Wherever a method is named below, the value is a machine-learned estimate of what it would give, not a calculation or measurement. Some random noise has been added.

Here the pair stabilization energy (energy saved by combining two neutral defects into a neutral complex) for a complex of substitutional P on the Se site and Al occupying one W site at nearest-neighbour separation in bulk 2H-WSe2 is given by ML-HSE06 as about 0.1 eV.
The ML-r2SCAN data give the best-site segregation energy (interface minus semiconductor interior) for substitutional P on the Ge site at the Ge(001) face beneath a layer of PdCu (remark: an idealized interface) as about -1.51 eV.
The ML-r2SCAN number for the segregation energy (best interface site versus semiconductor bulk, negative values favour pile-up) of the Mn interstitial at the interface of PtGe2 (CaCl2 type) on Si(001) (remark: an idealized interface) is -1.3 eV.
For the Au interstitial at the interface of Si(001) with an overlayer of BaSi (remark: an idealized interface), we find the ML-r2SCAN bulk-to-interface transfer energy (dopant energy at the best interface site minus that in the semiconductor) to be -3.0 eV.
We report the ML-r2SCAN relaxed separation energy per unit area for the Al(111)/B-ended aluminium diboride-type ZrB2(0001) stack with O impurities at 9.9e14 cm⁻² between the layers (remark: not checked against measurements) as about 2.31 J/m².
ML-r2SCAN puts the film-substrate work of separation (including relaxation, with the impurity remaining on the surface where it is more stable) for an overlayer of Ta(110) on fluorite-type CaF2(111) with B impurities at 1.1e15 cm⁻² at the buried interface (remark: not checked against measurements) at about 0.3 J/m2.
If ML-HSE06 is used for the complex formed when a single Nb interstitial joins the dopant-decorated vacancy SeV in silicon, the resulting sequential binding energy (energy with which the preformed neutral cluster holds one further neutral interstitial) is about 2.79 eV.
The ML-HSE06 result for the pair binding energy of a single Sn atom replacing Zn and the Sn_Zn substitutional defect in adjacent positions in the ZnS lattice (remark: all defects neutral) is about 1.3 eV.
Using ML-r2SCAN+rVV10, we find that the relaxed adhesion energy (work per area to split the interface, minimized over which surface keeps the impurity) for molybdenum disilicide-type WSi2(101) coated with Ga(010), with 11.1 Cl atoms per square nanometre at the boundary (remark: this method has passed no lab check, and failed one on pairs that react) is 0.9 J/m².
The best-site segregation energy for interstitial Mn in the interfacial region of YIn3/Si(110) (remark: an idealized interface), according to ML-r2SCAN, is -1.7 eV.
Checked the ML-r2SCAN segregation energy (negative when the best interface site is more stable than a site inside the semiconductor) for an extra Pd atom between lattice sites where Nb3Ga2 meets Si(110) (remark: an idealized interface) and got -2.03 eV.
ML-r2SCAN+rVV10 | the Pt(111)/VN(001) (rock salt structure) interface after the addition of F at a dose of 6.5e14 cm^-2 (remark: this method has passed no lab check, and failed one on pairs that react) | relaxed adhesion energy (work per area to split the interface, minimized over which surface keeps the impurity) | 0.5 J/m2
Going by ML-HSE06, the pair binding strength (energy by which the neutral pair lies below its separate neutral constituents) for a defect pair in AlN (P63mc) with the Y_Al substitutional defect next to vanadium at a site normally held by Al should be 0.8 eV.
In ML-HSE06, the defect-pair binding energy associated with bulk hexagonal BN with Li on the B sublattice sitting right next to a single Bi atom replacing N (remark: all defects neutral) is 5.4 eV.
[ML-HSE06] The binding energy (separated minus paired, all defects neutral) for an extra Cr atom between lattice sites paired with an interstitial Nb atom at nearest-neighbour distance in wurtzite ZnO is 1.88 eV.
For a pair of adjacent defects in Ge comprising one vanadium atom in place of a host Ge atom and a single Y atom replacing Ge, the binding energy (energy released when two neutral defects form a neutral pair) at the ML-HSE06 level of theory is about 2.59 eV.
